Surrogate-model predictions

film of Cu2GeTe3(010) on rhombohedral GeTe(11-20) by ML-predicted r2SCAN+rVV10 (remark: this method failed a lab check: work of separation) => work of interfacial separation 0.7 J m-2
film of AlAs(110) on Sr3Sn2O7(100) by ML-predicted r2SCAN+rVV10 => work of interfacial separation 0.71 J m-2
film of ThCl4(100) on Th2N2Te(102) by ML-predicted r2SCAN+rVV10 => work of interfacial separation 0.3 J m-2
film of TaON(11-1) on KBr(100) by ML-predicted r2SCAN+rVV10 => work of interfacial separation 0.43 J m-2